Machine-learning estimates, not calculations

1. baddeleyite-type hafnium oxide, vacancy-In pair (V<sub>Hf</sub>–In<sub>Hf</sub>): ML-estimated HSE06 hybrid DFT (remark: shallow levels aren't counted) transition level above valence band (-1/-3) 2.12 eV
2. diamond cubic silicon, F-Pd pair (F<sub>i</sub>–Pd<sub>Si</sub>): ML-predicted HSE06 hybrid DFT (remark: shallow levels aren't counted) transition level above valence band (0/-1) 0.87 eV
3. quartz (silica) (space group P3<sub>2</sub>21, #154), C-Ca pair (C<sub>i</sub>–Ca<sub>Si</sub>): ML-predicted HSE06 hybrid DFT (remark: shallow levels aren't counted) transition level above valence band (-2/-4) 7.03 eV
4. GaN (space group P63mc), Si migration by the interstitial mechanism, wurtzite, charge 0: surrogate r2SCAN meta-GGA migration barrier 1.23 eV
5. 4H-SiC (space group P63mc), Te on Si's site next to a vacancy of Si: estimated HSE06 hybrid DFT binding energy (positive if they attract) (Te_Si(0) + v_Si(-1) → Te_Si–v_Si(-1)) 2.75 eV
6. baddeleyite (zirconia), Na-C pair (Na<sub>i</sub>–C<sub>i</sub>): ML-estimated HSE06 hybrid DFT binding energy (positive if they attract) (Fermi level at the conduction band's bottom) 0.67 eV
7. wurtzite ZnO (space group P63mc), Sc on Zn's site next to Sn on Zn's site: ML-HSE06 hybrid DFT binding energy (positive if they attract) (Sc_Zn(+1) + Sn_Zn(+1) + e⁻ → Sc_Zn–Sn_Zn(+1)) 0.06 eV
8. HfZrO4 (space group Pc), In on Zr's site next to La on Zr's site, an ordered alloy: ML-estimated HSE06 hybrid DFT binding energy (positive if they attract) (In_Zr(-1) + La_Zr(-1) → In_Zr–La_Zr(-2)) -0.1 eV
9. bixbyite yttrium oxide (space group Ia-3, #206), vacancy-assisted diffusion of substitutional Cl on O sites, charge state +1: surrogate r2SCAN meta-GGA migration barrier 2.79 eV
10. beta-Ga2O3 (space group C2/m), Na on Ga's site next to interstitial Co: ML-estimated HSE06 hybrid DFT binding energy (positive if they attract) (Fermi level at the host's own trapped hole's level) 0.54 eV
11. wurtzite aluminum nitride, Zn-Sb pair (Zn<sub>Al</sub>–Sb<sub>Al</sub>): surrogate HSE06 hybrid DFT (remark: shallow levels aren't counted) transition level above valence band (+1/-1) 4.09 eV
12. rhombohedral perovskite lanthanum aluminate, Li-Fe pair (Li<sub>Al</sub>–Fe<sub>Al</sub>): ML-estimated HSE06 hybrid DFT (remark: shallow levels aren't counted) transition level above valence band (-1/-2) 1.24 eV
13. zinc-blende gallium arsenide, Mn-In pair (Mn<sub>Ga</sub>–In<sub>Ga</sub>): estimated HSE06 hybrid DFT (remark: shallow levels aren't counted) transition level above valence band (0/-1) 0.39 eV
14. 2H-tungsten diselenide, vacancy-Mg pair (V<sub>Se</sub>–Mg<sub>W</sub>): surrogate HSE06 hybrid DFT binding energy (positive if they attract) (Mg_W(-2) + v_Se(0) → Mg_W–v_Se(-2)) 0.63 eV
15. alpha-Al2O3 (space group R-3c), Hf on Al's site next to Sn on Al's site: ML-predicted HSE06 hybrid DFT binding energy (positive if they attract) (Hf_Al(-1) + Sn_Al(-1) → Hf_Al–Sn_Al(-2)) 1.22 eV
16. alpha-quartz germanium dioxide (space group P3<sub>1</sub>21, #152), Na-Ti pair (Na<sub>i</sub>–Ti<sub>Ge</sub>): estimated HSE06 hybrid DFT binding energy (positive if they attract) (Ti_Ge(0) + Na_i(-1) → Ti_Ge–Na_i(-1)) 0.53 eV
17. cubic zinc sulfide, K-Cl pair (K<sub>i</sub>–Cl<sub>S</sub>): estimated HSE06 hybrid DFT binding energy (positive if they attract) (Cl_S(+1) + K_i(-1) → Cl_S–K_i(0)) 0.9 eV
18. zinc-blende boron nitride (space group F-43m, #216), Ca hopping between interstitial positions, charge state +2: ML-r2SCAN meta-GGA migration barrier 2.14 eV
19. 2H-molybdenum disulfide (space group P6<sub>3</sub>/mmc, #194), H-Zn pair (H<sub>i</sub>–Zn<sub>Mo</sub>): estimated HSE06 hybrid DFT binding energy (positive if they attract) (Zn_Mo(-2) + H_i(+1) → Zn_Mo–H_i(-1)) 1.48 eV
20. bixbyite indium oxide, S-C pair (S<sub>O</sub>–C<sub>O</sub>): estimated HSE06 hybrid DFT binding energy (positive if they attract) (C_O(+4) + S_O(0) → C_O–S_O(+4)) 0.36 eV